| Formula | Method | Remark | Work of separation [J/m²] |
|---|---|---|---|
| Pm-3m TiIr3(110) on Pnma TiSi(001) | ML-r2SCAN+rVV10 | this method failed a lab check | 4.95 |
| LaRh (010) (Cmcm) on BiScO₃ (010) (Cc) | ML-r2SCAN+rVV10 | this method failed a lab check | 2.11 |
| Ca₃BiN (100) (Pm3̄m) on InNbO₄ (111̄) (P2/c) | ML-r2SCAN+rVV10 | this method failed a lab check | 1.72 |
| Ba₂SnO₄ (001) (I4/mmm) on CuInS₂ (110) (I4̄2d), fit 2 | ML-r2SCAN+rVV10 | this method failed a lab check | 0.70 |
| Fm-3m Pd(100) on F-43m AlAs(110) | ML-r2SCAN+rVV10 | this method failed a lab check | 2.91 |
| YH₂ (111) (Fm3̄m) on CdS (112̄0) (P6₃mc) | ML-r2SCAN+rVV10 | this method failed a lab check | 1.11 |
| Au (111) (Fm3̄m) on TiO (201) (C2/m) | ML-r2SCAN+rVV10 | this method failed a lab check | 2.66 |
| Pm-3m Pd3Sn(100) on Pca21 ZrO2(100) | ML-r2SCAN+rVV10 | this method failed a lab check | 1.40 |
| P41212 Ti5Si4(100) on I-42d CuAlS2(101) | ML-r2SCAN+rVV10 | this method failed a lab check | 2.06 |
| Pt₂Si₃ (101̄0) (P6₃/mmc) on FeSe₂ (101) (Pnnm) | ML-r2SCAN+rVV10 | this method failed a lab check | 1.31 |
| TiGe₂ (111) (Fddd) on KN₃ (001) (I4/mcm) | ML-r2SCAN+rVV10 | this method failed a lab check | 0.42 |
| Ni₃Se₂ (011̄2) (R32) on TiSi (110) (Pnma) | ML-r2SCAN+rVV10 | this method failed a lab check | 2.14 |
| P-6m2 MoP(10-10) on P63mc CdSe(10-10) | ML-r2SCAN+rVV10 | this method failed a lab check | 0.60 |
| Im-3m Fe(100) on P2/c InNbO4(010) | ML-r2SCAN+rVV10 | this method failed a lab check | 1.95 |
| AlGaN₂ (100) (Pmc2₁) [wurtzite (11-20)] on Ta₃N₅ (023) (Cmcm) | ML-r2SCAN+rVV10 | this method failed a lab check | 1.99 |
| Cmcm BaPd(010) on Pnma CoB(210) | ML-r2SCAN+rVV10 | this method failed a lab check | 1.84 |